# ML estimates for materials that may not exist (not first-principles results)

monoclinic RbUO<sub>6</sub>As (space group P2<sub>1</sub>/c, No. 14) by ML-r²SCAN -> vibrational free energy (50 K) 64 meV/atom
cubic ordered Zr<sub>3</sub>In<sub>0.5</sub>Al<sub>0.5</sub> (space group Pm-3, No. 200) by ML-r²SCAN -> unscreened plasma energy of free electrons 3.5 eV
orthorhombic AuIn<sub>3</sub>Tl<sub>9</sub>KO<sub>11</sub> (space group Cmcm, No. 63) by ML-r2SCAN+SOC -> conduction spin splitting coefficient α 0.000 eV Å
tetragonal In<sub>8</sub>Ni<sub>3</sub>Mg<sub>4</sub> (space group P-4m2, No. 115) by ML-r²SCAN -> elastic constant (C12) 41 GPa
amorphous Hf54Al35Si11 oxynitride with 88% N by ML-r2SCAN+rVV10 (remark: a learned potential made the glass) -> mean bond length 2.05 Å
orthorhombic NbLa<sub>3</sub>O<sub>7</sub> (space group Cmcm, No. 63) by ML-r²SCAN -> zero point energy 54 meV/atom
cubic ReYbSr<sub>7</sub>O<sub>10</sub> (space group Fm-3m, No. 225) by ML-r²SCAN -> interband ε2 (1.25 eV) 0.45
orthorhombic Si<sub>4</sub>Ni<sub>3</sub>Ag<sub>3</sub>B<sub>4</sub> (space group Pnma, No. 62) by ML-r²SCAN -> absorption of a small sphere in water (400 to 700 nm) 13 μm²/μm³